Surrogate-model predictions for known or invented materials (not calculations):

According to ML-DFT-HSE06, C6H6AgBF4N4 [Pc] has a predicted band gap of 4.45 eV.

At the ML-DFT-HSE06 level, ScSbO4 [P21/c] shows a predicted band gap of 4.12 eV.

According to ML-DFT-HSE06, Rb3HgF6 [P21/c] has a predicted band gap of 1.53 eV.

At the ML-DFT-HSE06 level, La9H25NOPbSi2 [P-1, #2] shows a predicted band gap of 0.15 eV.

According to ML-DFT-HSE06, La4In2Ni6Au7 [P1, #1] has a predicted band gap of 0.00 eV.

According to ML-DFT-HSE06, NaLiBe2F6 [I-43m, #217] has a predicted band gap of 10.16 eV.

At the ML-DFT-HSE06 level, ScBSe3 [R-3] shows a predicted band gap of 1.91 eV.

At the ML-DFT-HSE06 level, Mn2TiO6 [P21/c] shows a predicted band gap of 2.45 eV.

At the ML-HSE06 with spin-orbit coupling level, KCuTiSe3 [P21/m, #11] shows a predicted band gap of 0.70 eV.

According to ML-DFT-HSE06, Cu4P14PtRh3 [Imm2, #44] has a predicted band gap of 0.00 eV.

According to ML-DFT-HSE06, MgZn2(CN2)3 [F222, #22] has a predicted band gap of 4.37 eV.

According to ML-DFT-HSE06, LaPb2Se2I3 [Cmcm, #63] has a predicted band gap of 2.29 eV.

According to ML-DFT-HSE06, C18H22N2Bi4 [P-1, #2] has a predicted band gap of 2.93 eV.

According to ML-DFT-HSE06, Ti2HfO6 [Fddd, #70] has a predicted band gap of 4.21 eV.

According to ML-HSE06+D3, Bi4Al2Se9 [P-3c1] has a predicted band gap of 0.90 eV.

According to ML-G0W0 with spin-orbit coupling, BaSr3Sb2Se6O2 [P-1, #2] has a predicted band gap of 2.61 eV.

According to ML-DFT-HSE06, Ca2Cr2O7 [C2/m, #12] has a predicted band gap of 2.01 eV.

According to ML-DFT-HSE06, CsTl2B3C9Cl3F27 [C2/c] has a predicted band gap of 6.33 eV.

At the ML-DFT-HSE06 level, C5H5CuN3O6 [C2/c, #15] shows a predicted band gap of 3.94 eV.

At the ML-DFT-HSE06 level, GaGeSiP [Cc, #9] shows a predicted band gap of 1.45 eV.

At the ML-GW (G0W0 from r²SCAN) level, Zn5Te4S [P3m1, #156] shows a predicted band gap of 1.50 eV.

According to ML-DFT-HSE06, BaNi2(PO4)2 [R-3, #148] has a predicted band gap of 5.57 eV.

According to ML-G0W0 with spin-orbit coupling, NbVAg2F12 [C2/m, #12] has a predicted band gap of 2.59 eV.

According to ML-G0W0 with spin-orbit coupling, Sr2Al2Tl4O7 [R3m, #160] has a predicted band gap of 3.30 eV.